Machine-learning estimates, not calculations

## 4H-SiC, Ti on C's site next to interstitial N
estimated HSE06 results
remark: shallow levels aren't counted
transition level for 0/-1 relative to the VBM: 2.05 eV

## HfO2 (space group Pca21), first-neighbour pair formed by one C atom in place of a host Hf atom and Na substituting for Hf
ML-HSE06 results
remark: shallow levels aren't counted
position of the 0/-1 level above the VBM: 1.05 eV

## sapphire (Al2O3), one Fe atom in place of a host Al atom immediately neighbouring one Na atom in place of a host Al atom
estimated HSE06 results
remark: shallow levels aren't counted
E(-1/-2) − E_VBM: 2.16 eV

## rutile GeO2 (space group P42/mnm), Ca_Ge substitutional defect paired with Sn occupying one Ge site at nearest-neighbour distance
ML-HSE06 results
remark: shallow levels aren't counted
transition level above valence band (0/-1): 1.03 eV

## rutile TiO2, complex of the Te-on-O substitution and Li on the Ti sublattice at nearest-neighbour separation
ML-predicted HSE06 results
remark: shallow levels aren't counted
transition level above valence band (+3/+1): 1.12 eV

## α-GaN, Al on Ga's site next to interstitial O
estimated HSE06 results
remark: shallow levels aren't counted
0/-2 thermodynamic level (from VBM): 2.63 eV

## diamond cubic Si (space group Fd-3m), Au on the Si sublattice immediately neighbouring Pd occupying one Si site
ML-estimated HSE06 results
remark: shallow levels aren't counted
transition level above valence band (+1/0): 0.33 eV

## α-quartz SiO2, S on O's site next to Se on O's site
ML-HSE06 results
remark: shallow levels aren't counted
transition level for +2/+1 relative to the VBM: 1.58 eV

## bixbyite Y2O3, Zn on Y's site next to interstitial O
estimated HSE06 results
remark: shallow levels aren't counted
ε(-1/-3) − E_V: 2.48 eV

## monoclinic ZrO2, tungsten in place of one zirconium atom beside nitrogen substituting for oxygen
ML-predicted HSE06 results
remark: shallow levels aren't counted
+6/+4 ionization level above the VBM: 1.09 eV

## B4 ZnO, Cu-on-Zn substitution paired with the Cu-on-Zn substitution at nearest-neighbour distance
estimated HSE06 results
remark: shallow levels aren't counted
ε(0/-1) above the valence band maximum: 2.5 eV

## wurtzite AlN (space group P63mc), nearest-neighbor pair of a Si_N substitution and silver substituting for aluminum
ML-predicted HSE06 results
remark: shallow levels aren't counted
ε(+2/+1) referenced to the valence band edge: 1.81 eV

## hexagonal La2O3 (space group P-3m1), N_O-Si_O complex
ML-estimated HSE06 results
remark: shallow levels aren't counted
transition level above valence band (+3/+1): 2.93 eV

## diamond, Si_C-Fe_i pair
surrogate HSE06 results
remark: shallow levels aren't counted
ε(+1/0) referenced to the valence band edge: 3.49 eV

## β-Ga2O3, Fe substituting for Ga paired with a single Mo atom replacing Ga at nearest-neighbour distance
estimated HSE06 results
remark: shallow levels aren't counted
+3/+2 level, VBM-referenced: 1.24 eV

## rutile SnO2, 1NN complex of an extra Cl atom between lattice sites with the Sn monovacancy
ML-predicted HSE06 results
remark: shallow levels aren't counted
thermodynamic charge transition level (-2/-3) from the valence band: 2.48 eV